A fitted model's guesses for possibly hypothetical materials (not simulated directly)

| Crystal | Method | Remark | Result |
|---|---|---|---|
| Ga<sub>0.6875</sub>In<sub>0.3125</sub>As–In<sub>0.625</sub>Ga<sub>0.375</sub>As<sub>0.125</sub>P<sub>0.875</sub> heterointerface, strained to InP (001) | ML-HSE06 with spin–orbit coupling | this method failed a lab check | valence band step from In<sub>0.625</sub>Ga<sub>0.375</sub>As<sub>0.125</sub>P<sub>0.875</sub> to In<sub>0.3125</sub>Ga<sub>0.6875</sub>As 0.32 eV |
| Ga<sub>0.3125</sub>Al<sub>0.6875</sub>As–Al<sub>0.75</sub>In<sub>0.25</sub>P heterointerface, strained to In<sub>0.5</sub>Ga<sub>0.5</sub>P (001) | ML-HSE06 with spin–orbit coupling | this method failed a lab check | valence band step from In<sub>0.25</sub>Al<sub>0.75</sub>P to Al<sub>0.6875</sub>Ga<sub>0.3125</sub>As 0.45 eV |
| In<sub>0.0625</sub>Ga<sub>0.9375</sub>P<sub>0.75</sub>Sb<sub>0.25</sub>–Al<sub>0.875</sub>In<sub>0.125</sub>As heterointerface, strained to GaAs (001) | ML-HSE06 with spin–orbit coupling | this method failed a lab check | valence band step from In<sub>0.125</sub>Al<sub>0.875</sub>As to In<sub>0.0625</sub>Ga<sub>0.9375</sub>P<sub>0.75</sub>Sb<sub>0.25</sub> 0.51 eV |
| Ge<sub>0.25</sub>Si<sub>0.75</sub>–Al<sub>0.9375</sub>In<sub>0.0625</sub>P heterointerface, strained to AlP<sub>0.75</sub>Sb<sub>0.25</sub> (001) | ML-HSE06 with spin–orbit coupling | this method failed a lab check | valence band step from In<sub>0.0625</sub>Al<sub>0.9375</sub>P to Si<sub>0.75</sub>Ge<sub>0.25</sub> 0.87 eV |
| In<sub>0.75</sub>Al<sub>0.25</sub>As<sub>0.375</sub>Sb<sub>0.625</sub>–In<sub>0.3125</sub>Al<sub>0.6875</sub>As<sub>0.75</sub>P<sub>0.25</sub> heterointerface, strained to GaSb (001) | ML-HSE06 with spin–orbit coupling | this method failed a lab check | valence band step from In<sub>0.3125</sub>Al<sub>0.6875</sub>As<sub>0.75</sub>P<sub>0.25</sub> to In<sub>0.75</sub>Al<sub>0.25</sub>As<sub>0.375</sub>Sb<sub>0.625</sub> 0.59 eV |
| In0.5Ga0.5P/Al0.125Ga0.875As on GaAs(110) | ML-HSE06 with spin–orbit coupling | this method failed a lab check | valence band step from Al<sub>0.125</sub>Ga<sub>0.875</sub>As to In<sub>0.5</sub>Ga<sub>0.5</sub>P -0.40 eV |
| In<sub>0.125</sub>Al<sub>0.375</sub>Ga<sub>0.5</sub>P<sub>0.125</sub>Sb<sub>0.875</sub>–AlAs heterointerface, strained to InP (001) | ML-HSE06 with spin–orbit coupling | this method failed a lab check | valence band step from AlAs to In<sub>0.125</sub>Al<sub>0.375</sub>Ga<sub>0.5</sub>P<sub>0.125</sub>Sb<sub>0.875</sub> 1.06 eV |
| Al<sub>0.125</sub>In<sub>0.875</sub>Sb–InSb heterointerface, strained to MgTe (110) | ML-HSE06 with spin–orbit coupling | this method failed a lab check | valence band step from InSb to In<sub>0.875</sub>Al<sub>0.125</sub>Sb -0.09 eV |
| Ga<sub>0.125</sub>Al<sub>0.875</sub>As–Al<sub>0.625</sub>In<sub>0.375</sub>P heterointerface, strained to AlAs<sub>0.125</sub>P<sub>0.875</sub> (110) | ML-HSE06 with spin–orbit coupling | this method failed a lab check | valence band step from In<sub>0.375</sub>Al<sub>0.625</sub>P to Al<sub>0.875</sub>Ga<sub>0.125</sub>As 0.40 eV |
| Hg<sub>0.3125</sub>Zn<sub>0.6875</sub>Se<sub>0.5625</sub>Te<sub>0.4375</sub>–In<sub>0.75</sub>Ga<sub>0.25</sub>As<sub>0.5</sub>P<sub>0.5</sub> heterointerface, strained to InP (001) | ML-HSE06 with spin–orbit coupling | this method failed a lab check | valence band step from In<sub>0.75</sub>Ga<sub>0.25</sub>As<sub>0.5</sub>P<sub>0.5</sub> to Hg<sub>0.3125</sub>Zn<sub>0.6875</sub>Se<sub>0.5625</sub>Te<sub>0.4375</sub> 0.11 eV |
| InP–Al<sub>0.6875</sub>In<sub>0.3125</sub>As heterointerface, strained to AlP (001) | ML-HSE06 with spin–orbit coupling | this method failed a lab check | valence band step from In<sub>0.3125</sub>Al<sub>0.6875</sub>As to InP -0.09 eV |
| In<sub>0.25</sub>Ga<sub>0.75</sub>As<sub>0.6875</sub>Sb<sub>0.3125</sub>–InP heterointerface, strained to GaAs (110) | ML-HSE06 with spin–orbit coupling | this method failed a lab check | valence band step from InP to In<sub>0.25</sub>Ga<sub>0.75</sub>As<sub>0.6875</sub>Sb<sub>0.3125</sub> 0.83 eV |
| HgSe–AlSb<sub>0.8125</sub>As<sub>0.1875</sub> heterointerface, strained to GaSb (001) | ML-HSE06 with spin–orbit coupling | this method failed a lab check | valence band step from AlAs<sub>0.1875</sub>Sb<sub>0.8125</sub> to HgSe -0.36 eV |
| Ga<sub>0.5</sub>In<sub>0.5</sub>As–InP<sub>0.375</sub>As<sub>0.625</sub> heterointerface, strained to InP (110) | ML-HSE06 with spin–orbit coupling | this method failed a lab check | valence band step from InAs<sub>0.625</sub>P<sub>0.375</sub> to In<sub>0.5</sub>Ga<sub>0.5</sub>As 0.02 eV |
| Sn<sub>0.09375</sub>Ge<sub>0.90625</sub>–Ge<sub>0.40625</sub>Si<sub>0.59375</sub> heterointerface, strained to Ge (110) | ML-HSE06 with spin–orbit coupling | this method failed a lab check | valence band step from Si<sub>0.59375</sub>Ge<sub>0.40625</sub> to Ge<sub>0.90625</sub>Sn<sub>0.09375</sub> 0.57 eV |
| Cd0.4375Mg0.5625S0.5Se0.5/GaAs on Ge(110) | ML-HSE06 with spin–orbit coupling | this method failed a lab check | valence band step from GaAs to Cd<sub>0.4375</sub>Mg<sub>0.5625</sub>S<sub>0.5</sub>Se<sub>0.5</sub> -1.54 eV |
| GaAs0.3125P0.6875/In0.0625Al0.3125Ga0.625As on GaAs(001) | ML-HSE06 with spin–orbit coupling | this method failed a lab check | valence band step from In<sub>0.0625</sub>Al<sub>0.3125</sub>Ga<sub>0.625</sub>As to GaAs<sub>0.3125</sub>P<sub>0.6875</sub> -0.04 eV |
| In<sub>0.125</sub>Ga<sub>0.875</sub>As<sub>0.1875</sub>Sb<sub>0.8125</sub>–In<sub>0.125</sub>Ga<sub>0.875</sub>As<sub>0.25</sub>Sb<sub>0.75</sub> heterointerface, strained to GaSb (110) | ML-HSE06 with spin–orbit coupling | this method failed a lab check | valence band step from In<sub>0.125</sub>Ga<sub>0.875</sub>As<sub>0.25</sub>Sb<sub>0.75</sub> to In<sub>0.125</sub>Ga<sub>0.875</sub>As<sub>0.1875</sub>Sb<sub>0.8125</sub> 0.02 eV |
| AlAs0.4375P0.5625/Al0.25Ga0.75As on GaAs(001) | ML-HSE06 with spin–orbit coupling | this method failed a lab check | valence band step from Al<sub>0.25</sub>Ga<sub>0.75</sub>As to AlAs<sub>0.4375</sub>P<sub>0.5625</sub> -0.63 eV |
| Ge<sub>0.875</sub>Si<sub>0.125</sub>–Ge<sub>0.71875</sub>Si<sub>0.28125</sub> heterointerface, strained to Si<sub>0.5</sub>Ge<sub>0.5</sub> (001) | ML-HSE06 with spin–orbit coupling | this method failed a lab check | valence band step from Si<sub>0.28125</sub>Ge<sub>0.71875</sub> to Si<sub>0.125</sub>Ge<sub>0.875</sub> 0.17 eV |
| Mg<sub>0.625</sub>Hg<sub>0.375</sub>Se–In<sub>0.4375</sub>Al<sub>0.0625</sub>Ga<sub>0.5</sub>As<sub>0.875</sub>Sb<sub>0.125</sub> heterointerface, strained to ZnSe (001) | ML-HSE06 with spin–orbit coupling | this method failed a lab check | valence band step from In<sub>0.4375</sub>Al<sub>0.0625</sub>Ga<sub>0.5</sub>As<sub>0.875</sub>Sb<sub>0.125</sub> to Hg<sub>0.375</sub>Mg<sub>0.625</sub>Se -1.14 eV |
| Ga<sub>0.25</sub>Al<sub>0.75</sub>As–Ga<sub>0.875</sub>In<sub>0.125</sub>P heterointerface, strained to Al<sub>0.5</sub>Ga<sub>0.5</sub>P (001) | ML-HSE06 with spin–orbit coupling | this method failed a lab check | valence band step from In<sub>0.125</sub>Ga<sub>0.875</sub>P to Al<sub>0.75</sub>Ga<sub>0.25</sub>As 0.21 eV |
| In0.9375Al0.0625As0.75P0.25/Zn0.5Cd0.5S on In0.5625Ga0.4375As(001) | ML-HSE06 with spin–orbit coupling | this method failed a lab check | valence band step from Zn<sub>0.5</sub>Cd<sub>0.5</sub>S to In<sub>0.9375</sub>Al<sub>0.0625</sub>As<sub>0.75</sub>P<sub>0.25</sub> 1.16 eV |
| Ga<sub>0.8125</sub>Al<sub>0.1875</sub>P–GaP<sub>0.25</sub>As<sub>0.75</sub> heterointerface, strained to Al<sub>0.5625</sub>Ga<sub>0.4375</sub>P (110) | ML-HSE06 with spin–orbit coupling | this method failed a lab check | valence band step from GaAs<sub>0.75</sub>P<sub>0.25</sub> to Al<sub>0.1875</sub>Ga<sub>0.8125</sub>P -0.71 eV |